Every entry in this file is a machine-learned estimate of what the listed functional would return, not a calculated or measured result. Some random noise has been added.

We consider the interface between Ir(001) and TiO2-ended BaTiO3(001) (cubic perovskite structure) containing B impurities at 6.3e14 cm⁻² (remark: not checked against measurements), for which the surrogate r2SCAN relaxed interfacial work of separation is 1.92 J/m2.
Surrogate HSE06 puts the defect-defect binding energy for the nearest-neighbour pair of Li occupying one Si site and interstitial Sc in SiGe, ordered as zinc blende (the real alloy is random) (remark: all defects neutral) at 2.9 eV.
In the case of one Co atom in place of a host Si atom in the first coordination shell of the Hf_i defect in 4H-SiC, the neutral-pair binding energy (positive when the pair is more stable than its separate neutral parts) from surrogate HSE06 is 7.0 eV.
Using surrogate r2SCAN, we find that the segregation energy (final minus initial energy as the dopant leaves the semiconductor interior for the best interface site) for W (bcc) on SiGe(001) with a single Ga atom replacing Si at the interface (remark: an idealized interface) is -0.4 eV.
The predicted interstitial trapping energy for interstitial Al trapped by a vacancy whose nearest neighbours include three Zn in germanium (remark: all defects neutral), using surrogate HSE06, is 3.7 eV.
For Sb at a site normally held by O paired with the Bi_O substitutional defect at nearest-neighbour distance in anatase TiO2, the neutral binding energy (referenced to the two isolated neutral defects, positive if pairing is favoured) expected from surrogate HSE06 is 1.70 eV.
Surrogate HSE06 | substitutional Ag as a nearest neighbour of an interstitial Ta atom in germanium | binding energy (neutral pair relative to its separate neutral parts, positive if bound) | 2.1 eV
The surrogate HSE06 defect-pair binding energy (all species neutral, positive for attraction) for a defect pair in Cu2O (Pn-3m) with an extra S atom between lattice sites next to Bi at a site normally held by Cu is about 2.0 eV.
